Estimated by a model fitted to DFT

α-alumina (space group R-3c), Ta_Al–P_O / ML-estimated DFT-HSE06 / E_bind for (P_O–Ta_Al)^• from P_O′ + Ta_Al^•• (positive if bound) 2.15 eV
monoclinic HfO2 (space group P21/c), interstitial H next to interstitial Hf / ML-predicted DFT-HSE06 (remark: shallow levels aren't counted) / transition level ε(1+/2+) measured from the VBM 4.16 eV
molybdenite (molybdenum disulfide) (space group P6_3/mmc), Co_i–In_Mo / ML-predicted DFT-HSE06 (remark: shallow levels aren't counted) / transition level ε(1−/0) measured from the VBM 0.09 eV
baddeleyite (zirconia), Cr_i–V_Zr / ML-estimated DFT-HSE06 (remark: shallow levels aren't counted) / transition level ε(3−/2−) measured from the VBM 3.9 eV
β-silicon carbide, H_i–Nb_C / ML-predicted DFT-HSE06 (remark: shallow levels aren't counted) / transition level ε(0/2+) measured from the VBM 1.21 eV
zinc-blende gallium arsenide, N_As–F_As / surrogate DFT-HSE06 / E_bind for neutral pair from neutral constituents (positive if bound) 0.5 eV
wurtzite aluminum nitride, P_N–Mn_Al / surrogate DFT-HSE06 / E_bind for (Mn_Al–P_N)′ from Mn_Al′ + P_N^× (positive if bound) 0.28 eV
disilicon dinitride oxide (Si2N2O) (space group Cmc2_1), Mo hopping between interstitial positions, orthorhombic, 3+ charge state / estimated DFT-r2SCAN / migration barrier 0.95 eV
beta-Ga2O3 (space group C2/m), C on Ga's site next to Sn on Ga's site / surrogate DFT-HSE06 / E_bind for (C_Ga–Sn_Ga)^•• from C_Ga^• + Sn_Ga^• (positive if bound) -0.12 eV
ordered Hf0.5Zr0.5O2 (space group Pc), Br_O–Al_Zr, alloy with ordered site occupancy / surrogate DFT-HSE06 / E_bind for neutral pair from neutral constituents (positive if bound) 5.4 eV
bixbyite scandium oxide, V_O–Sc_O / surrogate DFT-HSE06 (remark: shallow levels aren't counted) / transition level ε(3+/4+) measured down from the CBM 2.82 eV
bixbyite In2O3 (space group Ia-3), Li on In's site next to interstitial Li / ML-estimated DFT-HSE06 / E_bind for (Li_In–Li_i)′ from Li_In′′ + Li_i^• (positive if bound) 1.53 eV
diamond cubic silicon (space group Fd-3m), Cu_i–As_Si / ML-predicted DFT-HSE06 / E_bind for neutral pair from neutral constituents (positive if bound) 0.43 eV
germanium-I, Na_i–As_Ge / surrogate DFT-HSE06 (remark: shallow levels aren't counted) / transition level ε(0/2+) measured down from the CBM 0.21 eV
2H-tungsten diselenide (space group P6_3/mmc), V_W–Sr_W / ML-DFT-HSE06 / E_bind for (Sr_W–V_W)^× from Sr_W^× + V_W^× (positive if bound) 2.76 eV
β-silicon nitride, Mg_Si–Be_Si / estimated DFT-HSE06 (remark: shallow levels aren't counted) / transition level ε(0/1+) measured from the VBM 0.21 eV